Machine-learning estimates, not calculations

According to ML-HSE06, a complex of a tin-for-zinc substitution and a rhenium-for-gallium substitution in IGZO (No. 10) (atomically ordered alloy) has a binding energy for neutral pair from neutral constituents (positive = bound) of 0.2 eV. At the ML-HSE06 level, a complex of an oxygen interstitial and a sulfur-for-germanium substitution in zinc-blende SiGe (atomically ordered alloy) shows a binding energy for neutral pair from neutral constituents (positive = bound) of 0.71 eV. At the ML-HSE06 level, a complex of a vanadium interstitial and a substitutional boron impurity in diamond cubic silicon shows a binding energy for (B_Si-vanadium_i)^• from B_Si′ + vanadium_i^•• (positive = bound) of 0.96 eV. According to ML-estimated HSE06, a complex of a niobium-for-yttrium substitution and an aluminum-for-yttrium substitution in cubic yttria has a binding energy for Fermi energy at mid-gap (positive = bound) of 0.5 eV.